Surrogate-model predictions

Formula & Space group & System & Method & Remark & Result \\
\hline
rhombohedral LaAlO3 & R-3c & nearest-neighbour configuration of the La vacancy and a single Ga atom replacing La & surrogate HSE06 & shallow levels aren't counted & ε(-2/-3) − E_V 0.92 eV \\
wurtzite AlN & - & As on Al's site next to Ga on Al's site & surrogate HSE06 & - & binding energy with the Fermi level at mid-gap 0.01 eV \\
beta-Si3N4 & P63/m & 1NN complex of a single Li interstitial with the H interstitial & ML-estimated HSE06 & - & binding energy evaluated at the conduction band's bottom -0.01 eV \\
wurtzite GaN & - & 1NN complex of substitutional Mo on the Ga site with one Mn atom in place of a host Ga atom & estimated HSE06 & - & binding energy for Mn_Ga(0) + Mo_Ga(+3) → Mn_Ga–Mo_Ga(+3) 0.22 eV \\